Within ML-r2SCAN with HSE06's shift, amorphous indium-germanium-tellurium-selenium (20 at.% In, 30 at.% Ge, 7 at.% Te and 43 at.% Se) (remark: a learned potential made the glass; this method failed a lab check) is found to have an estimated E$_g$ (Tauc) of 0.63 eV.
Bi2ZnMnO6 (space group R3) was studied in ML-r2SCAN+U, where its electron effective mass equals 0.85 mₑ.
the In$_{0.5}$Al$_{0.1875}$Ga$_{0.3125}$Sb/InPSb (87.5% Sb) heterojunction on CdTe(110) was studied in ML-HSE06 + SOC (remark: this method failed a lab check), where its VBM of In$_{0.5}$Al$_{0.1875}$Ga$_{0.3125}$Sb relative to InP$_{0.125}$Sb$_{0.875}$ equals 0.03 eV.
the (111) Ni$_6$AlGe surface (space group P4/mmm) was studied in ML-r²SCAN, where its specific surface energy equals 2.22 J/m².
the tetragonal Sr$_2$TiO$_4$(001)/orthorhombic Ba$_2$PdF$_6$(100) heterointerface was studied in ML-r2SCAN+rVV10 with HSE06 band edges, where its VBM of Sr$_2$TiO$_4$ relative to Ba$_2$PdF$_6$ equals 1.36 eV.
RbLaPtO$_3$ (space group C2/m) was studied in ML-r²SCAN, where its electron effective mass equals 0.50 mₑ.
Within ML-HSE06, N on C's site in GeC (space group F-43m) (remark: further charges may be stable) is found to have a (+/0) charge transition level above the VBM of 2.31 eV.
Within ML-r2SCAN+rVV10, Fm-3m BaS(100) on P63/mmc Ti2GaC(0001) (remark: this method failed a lab check) is found to have an interfacial work of separation of 1.70 J/m².
Within ML-r²SCAN, the (111) Ta$_2$Ti$_3$NbBi$_6$Te$_3$ surface (space group Cmcm) is found to have a specific surface energy of 0.59 J/m².
Within ML-r²SCAN, the (101) surface of CO2 (space group I-42d) is found to have an ionisation energy of 9.22 eV.
the (010) Ba$_2$P$_2$O$_6$ surface (space group P2$_1$/c) (from the bulk band edges) was studied in ML-HSE06, where its ionisation energy equals 6.90 eV.
N on Se's site in Th2Se5 (space group Pbcn) was studied in ML-DD-RSH-CAM (remark: further charges may be stable), where its (0/-) charge transition level above the VBM equals 0.00 eV.
Within ML-r2SCAN+rVV10 with HSE06 band edges, the TeO$_2$(101)–In(101) interface is found to have an electron Schottky barrier of 1.38 eV.
Within ML-HSE06 on a learned potential's paths, La interstitial migration in LaY$_3$O$_6$ (space group Ia$\bar{3}$) (ion charge: 3, path: the easiest) is found to have an E$_{mig}$ of 1.03 eV.
Within ML-r²SCAN, amorphous Si-La-O (cation ratio Si:La = 62:38) (remark: a learned potential made the glass) is found to have a formation energy E$_f$ of -3.25 eV atom⁻¹.
Within ML-r²SCAN, Mg$_2$RhCu$_3$ (space group P6$_3$/mmc) is found to have an E$_f$ of -0.21 eV atom⁻¹.
Within ML-r2SCAN+rVV10 with HSE06 band edges, the tetragonal AlInAs$_2$(001) [zincblende (100)]/cubic CdTe(100) heterointerface is found to have a VBM of AlInAs$_2$ relative to CdTe of 0.19 eV.
Within ML-r2SCAN+rVV10, the (010) LiAl$_7$O$_2$N$_6$ surface (space group Pmc2$_1$) is found to have a specific surface energy of 1.94 J/m².
A neutral vacant Gd site (Va$_{\mathrm{Gd}}$) in GdTaO$_4$ (gadolinium tantalate) (space group C2/c) (Gd-rich conditions) was studied in ML-r²SCAN, where its formation energy equals 15.04 eV.
An Al-for-Mg substitution (Al$_{\mathrm{Mg}}$) in Mg$_5$ZnO$_6$ (space group C2/m) (under the most favorable growth conditions for the defect) was studied in ML-r2SCAN with HSE06 band edges (remark: further charges may be stable), where its formation energy (E$_F$ = E$_g$/2) equals 0.19 eV.
amorphous Zr-Sr-O (cation ratio Zr:Sr = 58:42) was studied in ML-r2SCAN+rVV10 (remark: a learned potential made the glass), where its ΔE$_f$ equals -3.52 eV atom⁻¹.
Within ML-r²SCAN, a neutral vacant Sb site (Va$_{\mathrm{Sb}}$) in Ag$_7$Sb$_2$Te$_2$ (space group Imm2) (Sb-rich conditions) is found to have a formation energy of 0.58 eV.
amorphous Si-W-O (cation ratio Si:W = 51:49) was studied in ML-r2SCAN+rVV10 (remark: a learned potential made the glass), where its mass density ρ$_m$ equals 4.01 g/cm³.
Within ML-r2SCAN+rVV10, the YF$_3$(111)–CuPd(110) interface (remark: this method failed a lab check) is found to have an interfacial work of separation of 0.64 J/m².